Machine-learning estimates, not calculations

trigonal SiO₂(011̄1) with a LiPb(011̄2) overlayer by estimated r2SCAN+rVV10 (remark: this method failed a lab check: work of separation) => work of separation 1.49 J/m^2
Pm-3m TmAu(100) on P6/mmm YSi2(10-10) by estimated r2SCAN+rVV10 => work of separation 2.64 J/m^2